Q: What does ML-r2SCAN+rVV10 give for amorphous SrBOxNy (Sr:B = 75:25, O:N = 74:26) (remark: a learned potential made the glass)?
A: The ΔE_form is -2.4 eV atom⁻¹.

Task: estimate the ML-r2SCAN+rVV10 result for amorphous Se₂₂Si₆₂Te₁₆ (remark: a learned potential made the glass).
Answer: ΔE_form 0.0 eV atom⁻¹

Task: estimate the ML-r2SCAN+rVV10 result for amorphous Se₅₉Si₃₂Te₉ (remark: a learned potential made the glass).
Answer: ΔE_form -0.3 eV atom⁻¹

Q: What does ML-r²SCAN give for B₁₆Ca₆₃Zr₂₁ glass (remark: a learned potential made the glass)?
A: The ΔE_form is 0.1 eV atom⁻¹.